Surrogate-model predictions

At the ML-HSE06 level, B on Si's site next to interstitial Fe in zinc-blende SiC shows a binding energy associated with B_Si(-1) + Fe_i(+1) → B_Si–Fe_i(0) of 1.57 eV.
At the ML-predicted HSE06 level, the interstitial Co atom in the 0 charge state in ZrO2 (monoclinic) shows a hopping barrier for long-range diffusion of 2.03 eV.
At the ML-estimated HSE06 level, Si on O's site next to interstitial vanadium (V, which isn't a vacancy) in monoclinic HfO2 (P21/c) shows a binding energy (positive if they attract) (Si_O(0) + vanadium_i(+1) → Si_O–vanadium_i(+1)) of 2.22 eV.
At the ML-r2SCAN level, the W interstitial [+1] in GaN (P63mc) (wurtzite) shows a diffusion barrier of 1.13 eV.
At the surrogate HSE06 level, a complex of Hf substituting for Al and the W-on-Al substitution at nearest-neighbour separation in alpha-Al2O3 (R-3c) shows a charge-conserving binding energy for Hf_Al(+1) + W_Al(+1) → Hf_Al–W_Al(+2) of -0.12 eV.
At the ML-HSE06 level, a complex of sulfur substituting for arsenic and a copper interstitial in cubic GaAs shows a neutral-state association energy of 0.66 eV.
According to surrogate r2SCAN, S migration by the vacancy mechanism in AlAs (F-43m) (zinc-blende, on As's site, paired with a vacancy of As, charge -1) has a migration enthalpy of 3.05 eV.
According to surrogate HSE06, a complex of C at an O site and a Ca_Y substitution in bixbyite Y2O3 has a binding energy for E_F pinned at the conduction band's bottom of -0.83 eV.
At the ML-estimated HSE06 level, Sb in place of one Si atom paired with a vacancy on the Hf site in zircon-type HfSiO4 shows a binding energy (positive if they attract) (Sb_Si(-1) + v_Hf(-4) → Sb_Si–v_Hf(-5)) of -0.2 eV.
At the ML-predicted r2SCAN level, the Pt interstitial in the +2 charge state in BAs (zinc-blende) shows a migration barrier of 1.69 eV.
According to surrogate r2SCAN, substitutional Ag on the Ga sublattice diffusing with a Ga vacancy carrying total charge -5 in Ga2O3 (C2/m) (β-phase) has a migration barrier of 1.9 eV.
At the surrogate r2SCAN level, As on the Mg site paired with a Mg vacancy in the +1 charge state in MgO (rock-salt) shows a rate-limiting migration barrier of 3.03 eV.
According to estimated HSE06, Br interstitial with charge -1 in GaSb (zinc-blende) has a migration enthalpy of 1.01 eV.
According to ML-estimated HSE06, a nearest-neighbor pair of the N vacancy and Sr at a B site in h-BN (P63/mmc) has a defect-pair binding energy for Sr_B(0) + v_N(+1) → Sr_B–v_N(+1) of 4.53 eV.
According to ML-predicted HSE06, a nearest-neighbor pair of Mg on the Hf site and substitutional In on the Hf sublattice in HfZrO4 (Pc) (an ordered alloy) (remark: shallow levels aren't counted) has a E(0/-1) − E_VBM of 0.97 eV.
At the estimated HSE06 level, zirconium migration by the interstitial mechanism in InP (F-43m) (zinc-blende, charge +2) shows a diffusion barrier of 1.57 eV.
At the ML-estimated HSE06 level, O on C's site next to interstitial Cl in C (Fd-3m) shows a binding energy of the +1 complex of 3.76 eV.
According to ML-predicted HSE06, Sn at a Si site beside substitutional P on the Si sublattice in sinoite (Si2N2O) (remark: shallow levels aren't counted) has a position of the -1/-3 level above the VBM of 5.78 eV.
At the ML-estimated HSE06 level, a boron atom occupying a zinc site paired with interstitial lithium in wurtzite ZnO (P63mc) shows a binding energy when E_F lies at the conduction band's bottom of -0.22 eV.
According to ML-predicted HSE06, an extra Mn atom between lattice sites next to the Si_Ge substitutional defect in SiGe, ordered as zinc blende (the real alloy is random) (remark: shallow levels aren't counted) has a +2/+1 thermodynamic level below the CBM of 0.91 eV.
At the estimated r2SCAN level, fluorine migration by the interstitial mechanism in TiO2 (P42/mnm) (rutile, charge -1) shows a migration enthalpy of 0.61 eV.
At the estimated HSE06 level, the nearest-neighbour configuration of Ca substituting for Si and a single Li atom replacing Si in low quartz (SiO2) (remark: shallow levels aren't counted) shows a thermodynamic charge transition level (-2/-3) from the valence band of 4.82 eV.
At the ML-HSE06 level, boron on the gallium site next to a vacancy on the zinc site in InGaZnO4 (P2/m) (an ordered alloy) shows a binding energy, neutral complex from neutral partners of 0.49 eV.
At the estimated HSE06 level, Ge on Al's site next to interstitial vanadium (V, which isn't a vacancy) in wurtzite AlN (P63mc) (remark: shallow levels aren't counted) shows a transition level above valence band (+1/0) of 3.99 eV.